Estimates for ideal, clean interfaces

1. Pt(001)/NbB(010) interface: estimated r2SCAN+rVV10 (remark: this method has passed no lab check, and failed one on pairs that react) ideal work of separation (W<sub>sep</sub>) 5.64 J/m2
2. P4/mmm K2PtCl4(001) covered by I4/mmm PbF4(001): estimated r2SCAN+rVV10 separation work 0.41 J/m2
3. Nb<sub>3</sub>Te(110)/Y<sub>2</sub>O<sub>3</sub>(110) junction: estimated r2SCAN+rVV10 (remark: this method failed a lab check: work of separation) separation work 2.05 J/m2
4. Ho(10-11)/Ti<sub>2</sub>O(0001) junction: estimated r2SCAN+rVV10 separation work 3.24 J/m2
5. PdSb<sub>2</sub>(110)/Cu<sub>2</sub>CdSnTe<sub>4</sub>(001) junction: estimated r2SCAN+rVV10 (remark: this method failed a lab check: work of separation) separation work 0.81 J/m2
6. Pm-3m YbHg(110) on R-3c AlF3(01-12): estimated r2SCAN+rVV10 (remark: this method failed a lab check: work of separation) separation work 1.15 J/m2
7. Cu(111)/Sr<sub>2</sub>NI(11-20) junction: estimated r2SCAN+rVV10 (remark: this method failed a lab check: work of separation) separation work 1.01 J/m2
8. ScGe<sub>2</sub>(010)/NbAs(001) junction: estimated r2SCAN+rVV10 separation work 4.13 J/m2
9. P-6m2 TaN(10-11) on I4/mcm Ta2Ni(110): estimated r2SCAN+rVV10 separation work 4.71 J/m2
10. ZnSiO<sub>3</sub>(100)/BeO(0001)A junction: estimated r2SCAN+rVV10 separation work 1.74 J/m2
11. Pm-3n Mo3Ga(110) on P63/mmc MgMoN2(0001): estimated r2SCAN+rVV10 (remark: this method failed a lab check: work of separation) separation work 3.06 J/m2
12. I4/mcm Ta2Si(112) on Pmmn TaNi3(001): estimated r2SCAN+rVV10 separation work 4.97 J/m2
13. Pbam Y4C5(010) on Fm-3m Mg2Si(110): estimated r2SCAN+rVV10 (remark: this method failed a lab check: work of separation) separation work 1.83 J/m2
14. Pt<sub>3</sub>Si(110)/TaSi<sub>2</sub>(10-11) junction: estimated r2SCAN+rVV10 separation work 3.73 J/m2
15. ZrH<sub>2</sub>(112)/Sr<sub>2</sub>Ge(001) junction: estimated r2SCAN+rVV10 (remark: this method failed a lab check: work of separation) separation work 1.39 J/m2
16. Sc<sub>5</sub>Ge<sub>3</sub>(10-10)/Ti(10-11) junction: estimated r2SCAN+rVV10 separation work 3.54 J/m2